Cr(100)/Cu3TaS4(100) stack
functional: ML-r2SCAN+rVV10
remark: this method failed a lab check
work of separation (WoS): 1.62 J m⁻²

PtAl(111)/CoAl2O4(100) stack
functional: ML-r2SCAN+rVV10
remark: this method failed a lab check
work of separation (WoS): 2.56 J m⁻²

RuO2(100)/AlN(10-10) stack
functional: ML-r2SCAN+rVV10
remark: this method failed a lab check
work of separation (WoS): 2.28 J m⁻²

SiC(110) [F-43m]/tetragonal GeO2(100) stack
functional: ML-r2SCAN+rVV10
remark: this method failed a lab check
work of separation (WoS): 2.55 J m⁻²

NdB6(111)/ZrSe3(001) stack
functional: ML-r2SCAN+rVV10
remark: this method failed a lab check
work of separation (WoS): 0.58 J m⁻²

Ir4Si5(001)/AgIn5Se8(001) stack
functional: ML-r2SCAN+rVV10
remark: this method failed a lab check
work of separation (WoS): 1.11 J m⁻²

Au(111)/CaZnF4(101) stack
functional: ML-r2SCAN+rVV10
remark: this method failed a lab check
work of separation (WoS): 0.61 J m⁻²

R3m KNO3(11-20) on Ibam Ba2ZnBi2(010)
functional: ML-r2SCAN+rVV10
remark: this method failed a lab check
work of separation (WoS): 0.42 J m⁻²

Pm-3m ScAl3(111) on I-4 Cu2ZnSnS4(100)
functional: ML-r2SCAN+rVV10
remark: this method failed a lab check
work of separation (WoS): 1.59 J m⁻²

hexagonal YSi2(10-10)/BaSrTi2O6(100) [perovskite (110)] stack
functional: ML-r2SCAN+rVV10
remark: this method failed a lab check
work of separation (WoS): 1.22 J m⁻²

Li3P(0001)/In2Se3(10-10) stack
functional: ML-r2SCAN+rVV10
remark: this method failed a lab check
work of separation (WoS): 0.85 J m⁻²

Pnma Co2Si(001) on F-43m CdTe(110)
functional: ML-r2SCAN+rVV10
remark: this method failed a lab check
work of separation (WoS): 1.50 J m⁻²